# Learned estimates of DFT results for materials that may not exist

* junction between AgNbO3 and LaIn0.75Al0.25O3 on a (001) NaSbO3 substrate: an ML model of a dielectric-dependent hybrid + spin-orbit coupling (remark: this method failed a lab check) Ec(LaAl0.25In0.75O3) - Ec(AgNbO3) 2.6 eV
* Ba2 O10 Ta3 Ti1 (R3m): ML-r2SCAN (remark: without LO-TO splitting) ω_max(Γ) 782 1/cm
* Na1 Pb31 Se32(211) (Pm-3m): ML-r²SCAN+rVV10 surface energy σ 0.5 J m⁻²
* Ta(100) (Im-3m)/YN(100) (Fm-3m) interface: ML-r²SCAN+rVV10 (remark: this method failed a lab check) work of interfacial separation 2.2 J m⁻²